Estimates, from a fitted model

# ML-estimated fundamental gap [eV]; ML-estimated Young's modulus E [GPa]
ErInO3 = 3.7 175
InSe<sub>0.9</sub>S<sub>0.1</sub> = 1.3 40.0
Mn<sub>2</sub>Sc<sub>4</sub>Na<sub>2</sub>S<sub>4</sub>O<sub>19</sub> = 4.2 95
Cu<sub>2</sub>Re<sub>0.7</sub>Sb<sub>0.3</sub>H<sub>4</sub>CS<sub>3</sub>N = 2.0 32.5
Sr<sub>0.96</sub>Ba<sub>0.04</sub>V<sub>2</sub>TeO<sub>8</sub> = 2.6 65
Na<sub>0.4</sub>Cu<sub>0.6</sub>In<sub>5</sub>S<sub>8</sub> = 1.8 57
BaNa<sub>0.75</sub>Li<sub>0.25</sub>SbSe<sub>3</sub> = 1.7 38.4
P42/mnm Zr0.25Ti0.75O2 = 3.2 260